All values below are estimates from a machine-learned model of what the named method would give, not calculations or measurements. Some random noise has been added.

Next is In on a host lattice site at the plane of contact between TiSb and Si(001) (remark: an idealized interface), where estimated r2SCAN puts the segregation energy (energy change on moving the dopant from inside the semiconductor to its most stable interface site) at -1.6 eV.
For the interface between In(101) and B-ended aluminium diboride-type VB2(0001) containing P impurities at 8.6e14 cm⁻² (remark: not checked against measurements), the separation energy per unit area (after relaxation, impurity kept on the side that minimizes the energy) expected from estimated r2SCAN is 0.8 J/m².
This section concerns Br occupying one N site and a single Br atom replacing N in adjacent positions in the wurtzite GaN lattice (remark: all defects neutral), whose defect-defect binding energy in estimated HSE06 is about -0.4 eV.
Using estimated r2SCAN+rVV10, we find that the relaxed work of adhesion for Mg(0001)/rock salt-type TiN(001) with 5.1 atoms of B per square nanometre between film and substrate (remark: this method has passed no lab check, and failed one on pairs that react) is about 1.5 J/m².
What does estimated r2SCAN give for the segregation energy (energy change on moving the dopant from inside the semiconductor to its most stable interface site) of Si substituting for Ge where BaSi (relaxed from COD 2311051) meets Ge(111) (remark: an idealized interface)? -0.08 eV.
Using estimated r2SCAN, we find that the interfacial dopant segregation energy for the RuO2/SiGe(110) interface with a substitutional Bi atom (remark: an idealized interface) is about -0.75 eV.
Applied to a single Si atom replacing S as a nearest neighbour of one As atom in place of a host S atom in monolayer MoS2, estimated HSE06 gives the pairing energy (isolated neutral defects minus neutral pair, positive if bound) as 1.1 eV.
Our estimated r2SCAN+rVV10 estimate of the relaxed separation work for Nb(110) on SrO-ended SrTiO3(001) (cubic perovskite structure) with Mn at a coverage of 0.95 ML trapped beneath the film (remark: this method failed a lab check: a work of adhesion's change between two substrates) is about 1.9 J/m².
As for the vacancy-dopant cluster SnIn3V in germanium, the total binding energy (energy released on assembling the neutral cluster from isolated neutral defects) with estimated HSE06 comes out at 3.80 eV.
Our estimated HSE06 estimate of the pair binding energy (energy of the isolated neutral defects minus that of the neutral pair) for In substituting for Y and one Li atom in an interstitial position on neighbouring sites in Y2O3 is 0.8 eV.
